triclinic CsMoF₂Cl₈ (P1̄, no. 2) by ML-r2SCAN+U+rVV10 -> hole effective mass mh* 7.0 mₑ
monoclinic Zn₂RuCl₆ (C2/m, no. 12) by ML-r2SCAN+rVV10 -> hole effective mass mh* 5.3 mₑ
rhombohedral RbBaI₃ (R3c, no. 161) by ML-r2SCAN+rVV10 -> hole effective mass mh* 5.2 mₑ
triclinic PdAl₃F₁₂ (P1̄, no. 2) by ML-DFT-r2SCAN -> hole effective mass mh* 17.7 mₑ
orthorhombic Ra₃Ac₃H₃₀C₁₅O₁₀F₃ (Cmcm, no. 63) by ML-r2SCAN+rVV10 -> hole effective mass mh* 4.2 mₑ
Ba3In2MoO9 (Amm2) by ML-DFT-r2SCAN -> hole effective mass mh* 1.68 mₑ
tetragonal ordered ZnSe₀.₈S₀.₂ (I4̄m2, no. 119) by ML-DFT-r2SCAN -> hole effective mass mh* 0.74 mₑ
triclinic Zn(HF)₂(AsF₆)₂ (P1̄, no. 2) by ML-r2SCAN+rVV10 -> hole effective mass mh* 13.3 mₑ
rhombohedral Zn₆CdIn₂Te₃Se₇ (R3m, no. 160) by ML-r2SCAN+rVV10 -> hole effective mass mh* 0.54 mₑ
SbMnInO5 (Pbam) by ML-r2SCAN+U -> hole effective mass mh* 5.8 mₑ
triclinic HgZn₃Si₄As₈ (P1̄, no. 2) by ML-DFT-r2SCAN -> hole effective mass mh* 0.40 mₑ
triclinic K₃Na₃WO₈ (P1̄, no. 2) by ML-DFT-r2SCAN -> hole effective mass mh* 14.1 mₑ
monoclinic Tl₄Ni₇(AsO₄)₆ (Cm, no. 8) by ML-r2SCAN+U -> hole effective mass mh* 7.8 mₑ
orthorhombic CsSbSe₂ (Pmn2₁, no. 31) by ML-r2SCAN+rVV10 -> hole effective mass mh* 1.33 mₑ
NiAlO(AsO4) (C2/c) by ML-r2SCAN+U -> hole effective mass mh* 3.6 mₑ
ZnCoReO6 (P312) by ML-DFT-r2SCAN -> hole effective mass mh* 3.20 mₑ
monoclinic PrSbP₄ (P2₁/m, no. 11) by ML-DFT-r2SCAN -> hole effective mass mh* 0.56 mₑ
hexagonal LiCaP (P6₃/mmc, no. 194) by ML-HSE06 with spin-orbit coupling where it matters, averaged at 300 K -> avg. mh* at the HSE06 level 0.37 mₑ
monoclinic Sr₄H₄Li₂O₆ (C2, no. 5) by ML-r2SCAN+rVV10 -> hole effective mass mh* 4.5 mₑ
orthorhombic La₃AsCl₆ (Pbca, no. 61) by ML-r2SCAN+rVV10 -> hole effective mass mh* 2.15 mₑ
monoclinic KRbMnCl₅ (C2/m, no. 12) by ML-r2SCAN+U -> hole effective mass mh* 4.5 mₑ
C14Cl18N2Ni2O14 (P-1) by ML-r2SCAN+U+rVV10 -> hole effective mass mh* 9.1 mₑ
orthorhombic Sr₄FeSbO₈ (Cmmm, no. 65) by ML-r2SCAN+U -> hole effective mass mh* 4.0 mₑ
monoclinic Na₅SnP₃ (P2₁/c, no. 14) by ML-DFT-r2SCAN -> hole effective mass mh* 1.39 mₑ